Learned estimates of DFT results for known or invented materials (not calculations):

Compound  Symmetry  Method  Transverse sound velocity [km s⁻¹]
lutetium oxysulfide  No. 164  ML-r²SCAN  3.0
CaV4Te8  No. 166  ML-r²SCAN  1.9
Ta2WO8  No. 8  ML-r²SCAN  3.0
Ca2PtCu2Zn2Si4  No. 156  ML-r²SCAN  2.8
La3Al2Ni6BiW3O24  No. 160  ML-r²SCAN+U  3.2
Sr5Ca6Pa6Bi3Pd6  No. 38  ML-r²SCAN  1.8
Zr12Mn2Ga3Si6Mo  P1  ML-r²SCAN  3.4
CeMo16O44  No. 1  ML-r²SCAN+U  2.8
MgAg2Zn2  No. 12  ML-r²SCAN  1.8
Sb3S2Cl5  Pnma  ML-r²SCAN  1.6
BaTi6O12  No. 2  ML-r²SCAN+U  3.4
C12I12MgN10O2  P21/c  ML-r²SCAN+rVV10  1.3
TaV2Au6  P6/mmm  ML-r²SCAN  1.8
Rb5AsS5  No. 12  ML-r²SCAN  1.7
La21Mn8Sn7N12  Fm-3m  ML-r²SCAN  2.7
HfLa2W4Ge4  No. 71  ML-r²SCAN  2.6
TmIn2MnS4  No. 121  ML-r²SCAN  1.5
Y4PSe3  No. 139  ML-r²SCAN  3.0
Ti2BO  No. 63  ML-r²SCAN  5.3
SrAl4Sn6Ir5O6  I4mm  ML-r²SCAN  2.6
InCu2O2(AsO4)  No. 62  ML-r²SCAN  2.8
Sn4PdAu3  Pmm2  ML-r²SCAN  1.4
Pd6BiSe  No. 166  ML-r²SCAN  1.3
LiMn3S6  P-3m1  ML-r²SCAN+rVV10  2.8
MgHf2Ga3  P4/mmm  ML-r²SCAN  2.3
La2Co(SO4)2(TeO3)2  No. 2  ML-r²SCAN+U  2.2
Y3Mg6In3Co4Rh8  No. 166  ML-r²SCAN  2.5
Ca2Pd3Zn  No. 166  ML-r²SCAN  2.3
Ti5Mn6In  No. 10  ML-r²SCAN  2.9
BeAl2SiO6  No. 14  ML-r²SCAN  6.3
Y3Au3Cu2  No. 12  ML-r²SCAN  1.7
TaAuZnGa  No. 47  ML-r²SCAN  2.2